Machine-learning estimates, not calculations

| Compound | Method | Remark | W_sep [J/m²] |
|---|---|---|---|
| film of tetragonal TiGa3 (112) on orthorhombic InSbS3 (001) | estimated r2SCAN+rVV10 | this method failed a lab check: work of separation | 0.83 |
| film of face-centered cubic Pd (100) on orthorhombic BaMgF4 (010) | estimated r2SCAN+rVV10 | this method failed a lab check: work of separation | 0.54 |
| film of 3C-Ag (110) on orthorhombic Ag3PS4 (010) | estimated r2SCAN+rVV10 | this method failed a lab check: work of separation | 1.02 |
| Fm-3m Al(111) on Pmmn Cu3Al(100) | estimated r2SCAN+rVV10 | - | 2.56 |
| film of cubic ScSe (100) on body-centered cubic W (111) | estimated r2SCAN+rVV10 | - | 2.63 |
| film of CsCl-type VTc (111) on CuAu-type NbIr (100) | estimated r2SCAN+rVV10 | - | 5.67 |
| film of cubic LaNi2 (110) on rhombohedral MoB2 (01-12) | estimated r2SCAN+rVV10 | - | 3.72 |
| P63/mmc Ru(0001) on C2/c GdNbO4(010) | estimated r2SCAN+rVV10 | this method failed a lab check: work of separation | 1.13 |
| film of cubic SnTe (110) on orthorhombic Sr2PdO3 (001) | estimated r2SCAN+rVV10 | - | 0.44 |
| P-6m2 WC(11-20) on P3112 V6C5(0001) | estimated r2SCAN+rVV10 | - | 5.27 |
| film of hexagonal NbAu2 (10-10) on cubic BP (110) | estimated r2SCAN+rVV10 | this method failed a lab check: work of separation | 3.36 |
| film of cubic ScAl3 (111) on L12 ScRh3 (110) | estimated r2SCAN+rVV10 | - | 4.47 |
| film of orthorhombic GdScO3 (100) on orthorhombic AlGaN2 (100) [wurtzite (11-20)] | estimated r2SCAN+rVV10 | - | 2.35 |
| film of cubic LaMg (100) on trigonal CaMg2Bi2 (0001) | estimated r2SCAN+rVV10 | this method failed a lab check: work of separation | 1.32 |
| Cmc21 MoP2(010) on Pm-3n V3Sb(100) | estimated r2SCAN+rVV10 | - | 3.14 |
| film of rhombohedral LiPb (01-12) on α-GaF3 (01-12) | estimated r2SCAN+rVV10 | this method failed a lab check: work of separation | 0.93 |